{"compound": "P42/mnm FeGa3(001)/P63/mmc MnTe(10-10)", "method": "ML-r2SCAN+rVV10 with HSE06 band edges", "VBO (FeGa3 − MnTe) [eV]": -0.14}